Estimates from a network trained on simulations for materials that may not exist (not calculations):

According to ML-r2SCAN+rVV10 with HSE06 band edges, Se on Br's site in WOBr4 [I4] (remark: further charges may be stable) has a transition level ε(+1/0) measured from the VBM of 1.0 eV.